Neural-network predictions for real and hypothetical materials (not first-principles results)

Calculations on Y2NiAu3Ge4 (space group P-4m2, tetragonal) with ML-r²SCAN yield a volume-normalised absorption cross-section of a small spherical particle in water over 700–1350 nm of 5.92 μm²/μm³.
With ML-r²SCAN, we obtain for Am6RuRh5 (space group I4/mmm) a volume-normalised absorption cross-section of a small spherical particle in water over 700–1350 nm of 5.04 μm²/μm³.
Calculations on Co2Ni2Ga (space group R-3m) with ML-r²SCAN yield a volume-normalised absorption cross-section of a small spherical particle in water over 700–1350 nm of 4.42 μm²/μm³.
Calculations on SrGd2Hg2 (space group P4/mbm, tetragonal) with ML-r²SCAN yield a volume-normalised absorption cross-section of a small spherical particle in water over 700–1350 nm of 5.97 μm²/μm³.
With ML-r²SCAN, we obtain for Hf6MnRu5 (space group Immm, orthorhombic) a volume-normalised absorption cross-section of a small spherical particle in water over 700–1350 nm of 4.18 μm²/μm³.
Calculations on Mn2BAl (space group F-43m) with ML-r²SCAN yield a volume-normalised absorption cross-section of a small spherical particle in water over 700–1350 nm of 4.88 μm²/μm³.
Calculations on CaCoAuGa2 (space group Imm2, orthorhombic) with ML-r²SCAN yield a volume-normalised absorption cross-section of a small spherical particle in water over 700–1350 nm of 4.55 μm²/μm³.
With ML-r²SCAN, we obtain for SmCo4Sn6 (space group I-42m) a volume-normalised absorption cross-section of a small spherical particle in water over 700–1350 nm of 3.58 μm²/μm³.
Calculations on TiMgNi6 (space group C222, orthorhombic) with ML-r²SCAN yield a volume-normalised absorption cross-section of a small spherical particle in water over 700–1350 nm of 2.98 μm²/μm³.
With ML-r²SCAN+rVV10, we obtain for In2V3Se6 (space group P-6m2) a volume-normalised absorption cross-section of a small spherical particle in water over 700–1350 nm of 5.99 μm²/μm³.
Calculations on CoCrNiIr (space group Pmmm, orthorhombic) with ML-r²SCAN yield a volume-normalised absorption cross-section of a small spherical particle in water over 700–1350 nm of 2.98 μm²/μm³.
With ML-r²SCAN, we obtain for VMnAu (space group P4/nmm) a volume-normalised absorption cross-section of a small spherical particle in water over 700–1350 nm of 4.79 μm²/μm³.